Approximate values from a learned model for materials that may not exist

When the Re (0001)/CaO (001) interface is calculated with ML-r2SCAN+rVV10 with HSE06 band edges, the E_c − E_F at the interface is 2.5 eV.
We ran ML-r2SCAN+rVV10 with HSE06 band edges on the Tl (0001)/KCl (001) interface and found that its E_c − E_F at the interface is 2.5 eV.
When the NiAl (110)/SrMoO4 (001) interface is calculated with ML-r2SCAN+rVV10 with HSE06 band edges, the E_c − E_F at the interface is 0.8 eV.
When the Bi (0001)/BaF2 (111) interface is calculated with ML-r2SCAN+rVV10 with HSE06 band edges, the E_c − E_F at the interface is 3.9 eV.